Compound; Method; Remark; per-atom formation energy [eV atom⁻¹]
amorphous Si-Mg-O-N (cation ratio Si:Mg = 78:22, N/(N+O) = 0.36); ML-r2SCAN meta-GGA; a learned potential made the glass; -2.17